Q: What does ML-r2SCAN+rVV10 give for the (10-12) surface plane of BeS (#180)?
A: The VBM depth below vacuum is 6.6 eV.

Task: estimate the ML-r2SCAN+rVV10 with HSE06 band edges result for trigonal Li2ZrF6(10-10) grown on cubic C(111).
Answer: valence band discontinuity ΔEv (positive if higher in the film) -3.0 eV

Q: What does ML-r2SCAN with HSE06 band edges give for Mg incorporated on the Al sublattice in CaAl4Se7 (#1) (remark: further charges may be stable)?
A: The acceptor level (0/-) above Ev is 0.9 eV.

Task: estimate the ML-r2SCAN+rVV10 result for CaZrCu2Ru2WO11 (#2).
Answer: enthalpy of formation -2.0 eV atom⁻¹

Q: What does an ML model of an optimally tuned hybrid with spin-orbit coupling give for BaLuCuS3 (#63)?
A: The predicted bandgap energy is 2.5 eV.

Task: estimate the ML-DFT (r2SCAN) result for Ti4Be5CoSi4Ru2 (P4/mbm).
Answer: enthalpy of formation -0.6 eV atom⁻¹

Task: estimate the ML-r2SCAN with HSE06 band edges result for P incorporated on the Si sublattice in BaSi7N10 (#7) (in the growth that favours it most) (remark: further charges may be stable).
Answer: ΔHf (EF = E_VBM + Eg/2) 0.5 eV

Task: estimate the ML-DFT (r2SCAN) result for a neutral vacant O site in LiLuTi2O6 (#31) (O-rich).
Answer: defect formation enthalpy ΔHf 5.9 eV